# Learned estimates of DFT results for possibly hypothetical materials (not first-principles results)

compound & space group & case & method & remark & result \\
\hline
Ca2YLu2NbO9 & P21/c & - & ML-r²SCAN & without LO-TO splitting & top optical phonon 772 cm⁻¹ \\
barium metaniobate (BaNb$_{2}$O$_{6}$) & C2/c, monoclinic & - & ML-r²SCAN+rVV10 & - & bulk modulus 112 GPa \\
MgAg2Mn & Fm-3m & Mg and Mn on each other's sites, charge: 0 & ML-r²SCAN & - & energy to exchange two nearby atoms 0.01 eV \\
Y$_{4}$Mg$_{3}$NiO$_{10}$ & P$\bar{6}$, hexagonal & - & ML-r²SCAN & without LO-TO splitting & top optical phonon 678 cm⁻¹ \\